{"compound": "BaS2", "space_group": "Pnma", "method": "ML-r2SCAN shifted to the HSE06 gap", "refractive index at 589 nm": 2.41}
{"compound": "Ba2I3Cl", "space_group": "Fmmm", "method": "ML-r2SCAN+rVV10 shifted to the HSE06 gap", "refractive index at 589 nm": 1.94}
{"compound": "Cl4InLi", "space_group": "P-42c", "method": "ML-r2SCAN+rVV10 shifted to the HSE06 gap", "refractive index at 589 nm": 1.71}
{"compound": "Ni3O6W", "space_group": "R3", "method": "ML-r2SCAN+U shifted to the HSE06 gap", "refractive index at 589 nm": 2.39}
{"compound": "C6H6F4N2O3", "space_group": "P2_1", "method": "ML-r2SCAN+rVV10 shifted to the HSE06 gap", "refractive index at 589 nm": 1.61}
{"compound": "AlBeCuO3", "space_group": "P2_1", "method": "ML-r2SCAN shifted to the HSE06 gap", "refractive index at 589 nm": 1.91}
{"compound": "V4Ga3Co2B4O20", "space_group": "R3c", "method": "ML-r2SCAN shifted to the HSE06 gap + SOC", "refractive index at 589 nm": 2.10}
{"compound": "KNp2O7Tl", "space_group": "P4/mmm", "method": "ML-r2SCAN shifted to the HSE06 gap", "refractive index at 589 nm": 2.24}
{"compound": "Mn20TlH14N2Cl3", "space_group": "Cm", "method": "ML-r2SCAN+rVV10 shifted to the HSE06 gap", "refractive index at 589 nm": 3.29}
{"compound": "CrO6PbRe", "space_group": "P312", "method": "ML-r2SCAN+U shifted to the HSE06 gap", "refractive index at 589 nm": 2.99}
{"compound": "Ba2IInO6", "space_group": "C2/m", "method": "ML-r2SCAN shifted to the HSE06 gap", "refractive index at 589 nm": 2.27}
{"compound": "Co9Mg4O13", "space_group": "R3m", "method": "ML-r2SCAN+U shifted to the HSE06 gap", "refractive index at 589 nm": 2.07}
{"compound": "C8H18Cl2Pu2O2Ca", "space_group": "P-1", "method": "ML-r2SCAN+rVV10 shifted to the HSE06 gap", "refractive index at 589 nm": 1.72}
{"compound": "H2O5Pa2", "space_group": "Cmmm", "method": "ML-r2SCAN shifted to the HSE06 gap", "refractive index at 589 nm": 2.03}
{"compound": "MoO6Rb2Ti", "space_group": "P1", "method": "ML-r2SCAN shifted to the HSE06 gap", "refractive index at 589 nm": 1.92}
{"compound": "AsCo3GaSiTa3", "space_group": "C222_1", "method": "ML-r2SCAN shifted to the HSE06 gap", "refractive index at 589 nm": 5.54}
{"compound": "ordered Mg0.5Zn0.5Se", "space_group": "I-42d", "method": "ML-r2SCAN+rVV10 shifted to the HSE06 gap", "refractive index at 589 nm": 2.38}
{"compound": "Br5MnTl3", "space_group": "I4_1/amd", "method": "ML-r2SCAN shifted to the HSE06 gap + SOC", "refractive index at 589 nm": 2.26}
{"compound": "AgCl6PuRb", "space_group": "P-31c", "method": "ML-r2SCAN+U+rVV10 shifted to the HSE06 gap", "refractive index at 589 nm": 1.88}
{"compound": "Sm2Fe(SO4)2(TeO3)2", "space_group": "P21/m", "method": "ML-r2SCAN+U shifted to the HSE06 gap", "refractive index at 589 nm": 1.85}
{"compound": "BrSYb", "space_group": "P4/nmm", "method": "ML-r2SCAN+rVV10 shifted to the HSE06 gap", "refractive index at 589 nm": 2.56}
{"compound": "Bi2O2(SO3)", "space_group": "Aem2", "method": "ML-r2SCAN+rVV10 shifted to the HSE06 gap", "refractive index at 589 nm": 2.22}
{"compound": "C7H13ClO4", "space_group": "Pm", "method": "ML-r2SCAN+rVV10 shifted to the HSE06 gap", "refractive index at 589 nm": 1.58}
{"compound": "Cu3K6MgMn4Na2O16", "space_group": "P3", "method": "ML-r2SCAN+U shifted to the HSE06 gap", "refractive index at 589 nm": 2.03}